Properties predicted by machine learning for real and hypothetical materials.

formula; functional; unrelaxed work of separation W_sep [J/m2]
single-layer Bi₂Te₃/Ta₂Se; ML-r2SCAN+rVV10; 0.30
single-layer Bi₂Te₃/As (0001); ML-r2SCAN+rVV10; 0.28
single-layer ZrSe₃/Pd (111); ML-r2SCAN+rVV10; 1.84
single-layer WSe₂/Sc (101̄0); ML-r2SCAN+rVV10; 2.05
monolayer SnO on Cu3Au(111); ML-r2SCAN+rVV10; 1.19
single-layer BiOCl/graphite; ML-r2SCAN+rVV10; 0.25
single-layer ZrS₃/In (101); ML-r2SCAN+rVV10; 0.41
single-layer SnSe₂/Sc (0001); ML-r2SCAN+rVV10; 7.67
monolayer SnS2 on Nb(110); ML-r2SCAN+rVV10; 8.47
single-layer MoSSe (S side down)/Ru (112̄0); ML-r2SCAN+rVV10; 2.34
single-layer InSe/Hf (101̄0); ML-r2SCAN+rVV10; 5.03
monolayer MoSSe (S side down) on TiS2; ML-r2SCAN+rVV10; 0.29
single-layer GeS/Zn (0001); ML-r2SCAN+rVV10; 0.54
single-layer MoSSe (S side down)/Al (100); ML-r2SCAN+rVV10; 0.49
monolayer α-In2Se3 (tetrahedral In down) on ZrN(100); ML-r2SCAN+rVV10; 1.58
monolayer GeSe on Bi(0001); ML-r2SCAN+rVV10; 0.40
single-layer WSSe (Se side down)/TiC (100); ML-r2SCAN+rVV10; 0.42
monolayer ZrSe2 on TaN(110); ML-r2SCAN+rVV10; 1.82
monolayer MoTe2 on ZrSiS; ML-r2SCAN+rVV10; 0.32
single-layer WSSe (S side down)/Sb (0001); ML-r2SCAN+rVV10; 0.25
single-layer arsenene/Au (110); ML-r2SCAN+rVV10; 1.00
monolayer Bi2Se3 on ZrN(100); ML-r2SCAN+rVV10; 1.71
single-layer PtSe₂/VSe₂; ML-r2SCAN+rVV10; 0.30
single-layer HfS₂/Bi (011̄2); ML-r2SCAN+rVV10; 0.34
single-layer HfSe₂/Ta₂Se; ML-r2SCAN+rVV10; 0.38
monolayer GeS on Rh(100); ML-r2SCAN+rVV10; 3.80
single-layer PtTe₂/ZrSiSe; ML-r2SCAN+rVV10; 0.32
single-layer ZrNCl/RhTe₂; ML-r2SCAN+rVV10; 0.22
single-layer α-In₂Se₃ (tetrahedral In down)/TaN (110); ML-r2SCAN+rVV10; 4.72
single-layer Sb₂Te₃/ZrN (100); ML-r2SCAN+rVV10; 1.27
monolayer h-BN on AuAl2(111); ML-r2SCAN+rVV10; 0.30
single-layer SnSe₂/Cd (101̄0); ML-r2SCAN+rVV10; 0.66